Neural-network predictions for known or invented materials:

With ML-DFT-r2SCAN, we obtain for Ba2HfC2 (1 0 0) (space group Pnma, no. 62) a work function Φ of 2.01 eV.